Surrogate-model predictions

[ML-estimated HSE06] wurtzite AlN, substitutional Li on the Al sublattice next to P substituting for N: E_B (neutral) = 2.47 eV
[estimated HSE06] c-BN, one H atom in an interstitial position as a nearest neighbour of an extra Mn atom between lattice sites: neutral-state association energy = 2.98 eV
[ML-estimated HSE06] wurtzite GaN, substitutional F on the N sublattice paired with substitutional I on the N sublattice: pair binding energy at total charge +4 = -1.29 eV
[ML-HSE06] polar orthorhombic HfO2, single W atom replacing Hf and one Se atom in place of a host O atom on neighbouring sites: binding energy of the pair in charge state -4 = 1.27 eV
[estimated HSE06] In0.5Ga0.5As, with In and Ga in alternate (001) planes (the real alloy is mostly random), Mg_In substitution beside Lu in place of one Ga atom: energy lowering upon pairing, Lu_Ga(0) + Mg_In(-1) → Lu_Ga–Mg_In(-1) = 0 eV
[estimated HSE06] zinc-blende GaAs in F-43m, Mn_Ga-Fe_i pair: binding energy (positive if they attract) (between neutral defects) = 1.22 eV
[estimated HSE06] Hf0.5Zr0.5O2 in hafnia's polar orthorhombic form, with Hf and Zr in alternate (001) planes, V_Hf-O_i pair: binding energy when E_F lies at mid-gap = 0.33 eV
[estimated HSE06] diamond cubic Si in Fd-3m, one In atom in place of a host Si atom adjacent to interstitial Cl: Fermi-level-dependent binding energy at mid-gap = 0.73 eV
[ML-predicted HSE06] zinc-blende ZnTe, Cr_i defect directly beside an interstitial Fe atom: binding energy at E_F = mid-gap = 0.37 eV
[surrogate HSE06] wurtzite ZnO in P63mc, I on the O site beside As replacing an O atom: binding energy associated with As_O(0) + I_O(+1) → As_O–I_O(+1) = 0.38 eV
[ML-estimated HSE06] bixbyite In2O3 in Ia-3, complex of Cu substituting for In and the Al_In substitutional defect at nearest-neighbour separation: binding energy, neutral complex from neutral partners = 0.17 eV
[estimated HSE06] fluorite CaF2, nearest-neighbour configuration of the F interstitial and Ga occupying one Ca site: neutral-state association energy = 6.34 eV
[ML-estimated HSE06] bixbyite Sc2O3, Ag_Sc-Mg_Sc complex: binding energy associated with Ag_Sc(0) + Mg_Sc(-1) → Ag_Sc–Mg_Sc(-1) = 0.38 eV
[ML-HSE06] diamond, Al_C-Pd_C complex: Fermi-level-dependent binding energy at mid-gap = 1.26 eV
[estimated HSE06] alpha-quartz SiO2 in P3221, complex of As replacing a Si atom and a C atom at an interstitial site: fixed-charge binding energy for As_Si(+1) + C_i(+2) → As_Si–C_i(+3) = -2.06 eV
[estimated HSE06] bulk 2H-WS2, Br_S-Na_W complex: complex binding energy, Br_S(+1) + Na_W(-3) → Br_S–Na_W(-2) = 1.7 eV
[estimated HSE06] zinc-blende GaP, 1NN complex of substitutional Cd on the Ga site with the Li_Ga substitutional defect: binding energy (Fermi level at the conduction band's bottom) = -0.67 eV
[estimated HSE06] zinc-blende SiGe, platinum substituting for germanium paired with a vacancy on the germanium site, an ordered alloy: fixed-charge binding energy (q = 0) = 1.06 eV
[ML-estimated HSE06] 4H-SiC, Cr_Si-Mg_C pair: binding energy for all-neutral constituents = 1.74 eV
[ML-estimated HSE06] zinc-blende BAs, W on the B sublattice in the first coordination shell of the Sn-on-B substitution: binding energy (attraction positive) for Sn_B(+1) + W_B(+2) → Sn_B–W_B(+3) = -0.78 eV
[ML-estimated HSE06] anatase TiO2 in I41/amd, single Fe interstitial adjacent to Ta occupying one Ti site: binding energy (Fermi level at the conduction band's bottom) = -0.18 eV
[estimated HSE06] InGaZnO4 in P2/m, Sn occupying one In site adjacent to Sn on the Zn sublattice, an ordered alloy: binding energy (positive if they attract) (between neutral defects) = -0.31 eV
[ML-HSE06] Si2N2O in Cmc21, Be_Si-Sc_Si complex: pair binding energy at total charge -2 = 0.06 eV
[estimated HSE06] rock-salt MgO, Al on Mg's site next to I on O's site: binding energy (Fermi level at the conduction band's bottom) = 1.28 eV
[ML-predicted HSE06] α-Al2O3 in R-3c, germanium replacing an aluminum atom paired with lithium substituting for aluminum: binding energy (positive if they attract) (Ge_Al(+1) + Li_Al(+1) → Ge_Al–Li_Al(+2)) = 0.03 eV
[ML-estimated HSE06] hexagonal La2O3, single Ta atom replacing La next to P on the La sublattice: stabilization energy of the pair in P_La(-2) + Ta_La(+1) → P_La–Ta_La(-1) = 1.18 eV
[ML-HSE06] zinc-blende InP, copper atom at an interstitial site next to interstitial copper: binding energy with the Fermi level at the valence band's top = -0.17 eV
[ML-predicted HSE06] quartz-type GeO2, Nb_Ge-Si_Ge pair: reaction energy gain for Nb_Ge(0) + Si_Ge(0) → Nb_Ge–Si_Ge(0) = 0.1 eV
[surrogate HSE06] β-Ga2O3, one Be atom in place of a host Ga atom directly beside substitutional Ni on the Ga site: complex binding energy for total charge +1 = 0.37 eV
[ML-predicted HSE06] zinc-blende GaSb in F-43m, Hf on Ga's site next to interstitial Cr: binding energy for E_F pinned at mid-gap = 0.2 eV
[ML-HSE06] 2H-MoS2 in P63/mmc, Mg replacing a Mo atom next to Sc at a Mo site: binding energy (positive if they attract) (Fermi level at the conduction band's bottom) = -1.68 eV
[ML-HSE06] zinc-blende AlAs, Re on the Al sublattice next to Ta substituting for Al: binding energy (attraction positive) for Re_Al(0) + Ta_Al(+1) → Re_Al–Ta_Al(+1) = 0.41 eV